Surrogate-model predictions

- P-62m Pt2Ge(10-10) on Pnma NiGe(001): ML-r²SCAN+rVV10 work of separation 2.84 J/m²
- P63/mcm Zr5Si3(10-11) on P63/mmc Be(10-11): ML-r²SCAN+rVV10 work of separation 2.86 J/m²
- Fm-3m Co2MnSn(100) on P4/nmm HfSiS(001): ML-r²SCAN+rVV10 work of separation 1.89 J/m²
- cubic Fe(110)/orthorhombic PdSi(011) stack: ML-r²SCAN+rVV10 work of separation 3.34 J/m²
- CsCl-type HoMg(100)/α-Ti3SiC2(0001) stack: ML-r²SCAN+rVV10 work of separation 3.54 J/m²
- orthorhombic LiB3O5(100)/orthorhombic GdAlO3(100) stack: ML-r²SCAN+rVV10 work of separation 2.16 J/m²
- body-centered cubic Ta(100)/hexagonal Nb2AlC(0001) stack: ML-r²SCAN+rVV10 work of separation 4.49 J/m²
- hexagonal YCu5(0001)/monoclinic Nb2O5(100) stack: ML-r²SCAN+rVV10 (remark: this method failed a lab check: work of separation) work of separation 1.58 J/m²
- B3 AlSb(111)B/trigonal BaMg2P2(0001) stack: ML-r²SCAN+rVV10 work of separation 1.15 J/m²
- hexagonal WC(10-10)/hexagonal YCu5(10-10) stack: ML-r²SCAN+rVV10 work of separation 3.81 J/m²
- P-421c Pd4Se(110) on P63/mmc Hf(0001): ML-r²SCAN+rVV10 work of separation 5.19 J/m²
- hexagonal Ti(0001)/tetragonal BaNb4O6(001) stack: ML-r²SCAN+rVV10 work of separation 2.86 J/m²
- orthorhombic YSi(010)/hexagonal Hf5Si3(10-10) stack: ML-r²SCAN+rVV10 work of separation 2.47 J/m²
- orthorhombic SrCaGe(100)/tetragonal Ca4Sb2O(001) stack: ML-r²SCAN+rVV10 work of separation 0.84 J/m²
- rhombohedral Bi3Se4(0001)/rhombohedral ZnSnF6(01-12) stack: ML-r²SCAN+rVV10 (remark: this method failed a lab check: work of separation) work of separation 0.3 J/m²
- cubic TiIr3(100)/Cu3Au-type VIr3(100) stack: ML-r²SCAN+rVV10 work of separation 8.07 J/m²
- cubic Co3O4(100)/B1 LiF(100) stack: ML-r²SCAN+rVV10 work of separation 0.84 J/m²
- I4/mmm NbPd3(001) on P4/mmm MnAl(201): ML-r²SCAN+rVV10 work of separation 4.02 J/m²
- tetragonal TiAlN2(001) [rock salt (100)]/orthorhombic CuTe(001) stack: ML-r²SCAN+rVV10 work of separation 1.17 J/m²
- Fm-3m VH2(110) on Pnma LaLuO3(100): ML-r²SCAN+rVV10 (remark: this method failed a lab check: work of separation) work of separation 1.88 J/m²
- hexagonal Ru(0001)/cubic InP(111)A stack: ML-r²SCAN+rVV10 (remark: this method failed a lab check: work of separation) work of separation 3.46 J/m²
- MgCu2-type NdPt2(110)/cubic FeCo(110) stack: ML-r²SCAN+rVV10 work of separation 3.34 J/m²
- tetragonal BaTiO3(110)/cubic BaO(100) stack: ML-r²SCAN+rVV10 work of separation 0.5 J/m²
- hexagonal InN(0001)A/rhombohedral KYS2(0001) stack: ML-r²SCAN+rVV10 work of separation 0.35 J/m²